Approximate values from a learned model for real and hypothetical materials

Ca6Mg2N (Fm-3m, cubic), (210) face by ML-r2SCAN meta-GGA → work function 2.95 eV
MnRhBe6 (P4/mmm), (110) surface by ML-r2SCAN meta-GGA → work function 4.80 eV
Au7Ga3 (C2/m, monoclinic), (010) face by ML-r2SCAN meta-GGA → work function 4.77 eV
Pa4Al5Si15Ir4 (P4/mmm), (102) surface by ML-r2SCAN meta-GGA → work function 4.23 eV
Ba2MgRh (R3m, rhombohedral), (0001) face by ML-r2SCAN meta-GGA → work function 2.44 eV
Ti2PtAl (P4/mmm, tetragonal), (110) face by ML-r2SCAN meta-GGA → work function 4.02 eV
MnAu4Ge (P4/nmm), (102) surface by ML-r2SCAN meta-GGA → work function 4.71 eV
Zr3YN2 (R-3m), (10-14) surface by ML-r2SCAN meta-GGA → work function 3.15 eV